Predictions of a model fitted to DFT for known or invented materials (not simulated directly).

compound	space group	method	formation energy [eV/atom]
Zr2Ir2Ga	Immm, orthorhombic	ML-r2SCAN	-0.89